| Formula | Functional | Remark | Formation energy [eV/atom] |
|---|---|---|---|
| amorphous Mg0.67Si0.33OxNy (N/(N+O) = 0.07) | ML-r2SCAN meta-GGA | a learned potential made the glass | -2.8 |
| amorphous Si66La21Al13 oxide | ML-r2SCAN meta-GGA | a learned potential made the glass | -3.1 |
| amorphous Si53Sr47 oxynitride with 37% N | ML-r2SCAN meta-GGA | a learned potential made the glass | -2.4 |
| amorphous Ta2O5-doped SiO2 (2 mol% Ta2O5) | ML-r2SCAN meta-GGA | a learned potential made the glass | -2.9 |
| amorphous Ga39Te22Ge21Si18 | ML-r2SCAN+D3 | a learned potential made the glass | -0.2 |
| amorphous SiO2-La2O3-Ta2O5 (22.1 mol% La2O3 and 12.1 mol% Ta2O5, balance SiO2) | ML-r2SCAN meta-GGA | a learned potential made the glass | -3.2 |
| amorphous Si83Sc13La4 oxynitride with 23% N | ML-r2SCAN meta-GGA | a learned potential made the glass | -2.5 |
| amorphous S52As36Ga12 | ML-r2SCAN+D3 | a learned potential made the glass | -0.2 |